# Neural-network predictions for known or invented materials (not simulated directly)

[ML-r²SCAN+rVV10 with HSE06 band edges] α-trimagnesium diantimonide, K-for-Mg substitution, at the defect's most favorable μ limit (remark: further charges may be stable): charge-state -1 formation energy (EF at the VB maximum) = 1.1 eV
[ML-r²SCAN with HSE06 band edges] CaGa2As2 (space group R-3m), S on As's site, in the growth that favours it most (remark: further charges may be stable): charge-state -1 formation energy (EF at the VB maximum) = 2.6 eV
[ML-r²SCAN with HSE06 band edges] ZnSiAsP (space group Cc), P vacancy defect, at the defect's most favorable μ limit (remark: further charges may be stable): charge-state -1 formation energy (EF at the VB maximum) = 3.5 eV
[ML-r²SCAN with HSE06 band edges] aluminum orthotantalate (space group C2/m), N-for-O substitution, at the defect's most favorable μ limit (remark: further charges may be stable): charge-state -1 formation energy (EF at the VB maximum) = 4.9 eV
[ML-r²SCAN with HSE06 band edges] Zr7Sc15BiO38 (space group P-4), interstitial O, in the growth that favours it most (remark: further charges may be stable): charge-state -1 formation energy (EF at the VB maximum) = 4.0 eV
[ML-r²SCAN+rVV10 with HSE06 band edges] CdZnSe2 (space group Pmn21), Se vacancy, in the growth that favours it most (remark: further charges may be stable): charge-state -1 formation energy (EF at the VB maximum) = 3.3 eV
[ML-r²SCAN+rVV10 with HSE06 band edges] CsYZnTe3 (space group Cmcm), Zn on Cs's site, in the growth that favours it most (remark: further charges may be stable): charge-state -1 formation energy (EF at the VB maximum) = 2.6 eV
[ML-r²SCAN+rVV10 with HSE06 band edges] ordered W0.5Mo0.5S2 (space group Amm2), H at an interstitial site, at the defect's most favorable μ limit (remark: further charges may be stable): charge-state -1 formation energy (EF at the VB maximum) = 3.5 eV
[ML-r²SCAN with HSE06 band edges] lithium orthothioborate (space group Pnma), F-for-S substitution, at the defect's most favorable μ limit (remark: further charges may be stable): charge-state -1 formation energy (EF at the VB maximum) = 5.7 eV
[ML-r²SCAN+rVV10 with HSE06 band edges] MgScAlS4 (space group Imma), Mg vacancy, in the growth that favours it most (remark: further charges may be stable): charge-state -1 formation energy (EF at the VB maximum) = 3.1 eV
[ML-r²SCAN with HSE06 band edges] calcium magnesium disilicate (space group C2/c), C-for-Si substitution, at the defect's most favorable μ limit (remark: further charges may be stable): charge-state -1 formation energy (EF at the VB maximum) = 7.5 eV
[ML-r²SCAN with HSE06 band edges] arsenopyrite iron arsenide sulfide, Br-for-S substitution, at the defect's most favorable μ limit (remark: further charges may be stable): charge-state -1 formation energy (EF at the VB maximum) = 3.7 eV